compound & symmetry & method & result \\
\hline
Ag$_3$Au$_4$In$_2$ & C2/m, no. 12 & ML-DFT (r2SCAN) & plasma frequency 7.6 eV \\
La$_4$Ag$_3$Sb & Pmm2, no. 25 & ML-DFT (r2SCAN) & plasma frequency 2.3 eV \\
Sc2PtIn8 & P4/mmm & ML-DFT (r2SCAN) & plasma frequency 4.7 eV \\
HfTaAlC & P$\bar{6}$m2, no. 187 & ML-DFT (r2SCAN) & plasma energy ħω_p (r2SCAN) 3.8 eV \\
As8Au3Se12 & R-3m & ML-r²SCAN+rVV10 & plasma frequency 1.8 eV \\
Al$_6$C$_3$N$_2$ & R$\bar{3}$m, no. 166 & ML-DFT (r2SCAN) & plasma frequency 1.1 eV \\
Al$_6$CoCu$_4$Sn$_4$ & P3m1, no. 156 & ML-DFT (r2SCAN) & plasma frequency 4.9 eV \\
Ca$_{17}$Mg$_2$In$_3$N$_{14}$ & P$\bar{6}$m2, no. 187 & ML-DFT (r2SCAN) & plasma frequency 1.1 eV \\
Ba$_2$Ni$_3$In$_4$Ge & P$\bar{4}$m2, no. 115 & ML-DFT (r2SCAN) & plasma frequency 3.5 eV \\
Sc5In4Au & P4/mmm & ML-DFT (r2SCAN) & plasma frequency 3.6 eV \\
Y$_4$Sb$_3$ & R$\bar{3}$m, no. 166 & ML-DFT (r2SCAN) & plasma energy ħω_p (r2SCAN) 2.2 eV \\
SrRh$_3$As & P4/nmm, no. 129 & ML-DFT (r2SCAN) & plasma frequency 3.1 eV \\
CoPdAs & P4/nmm & ML-DFT (r2SCAN) & plasma frequency 2.6 eV \\
Mn$_5$Si & C2/m, no. 12 & ML-DFT (r2SCAN) & plasma frequency 3.2 eV \\
CaLa$_5$Sb$_6$ & C2/m, no. 12 & ML-r²SCAN+rVV10 & plasma frequency 2.4 eV \\
Ba$_2$SrPd$_3$Au$_2$ & C2/m, no. 12 & ML-DFT (r2SCAN) & plasma frequency 2.6 eV \\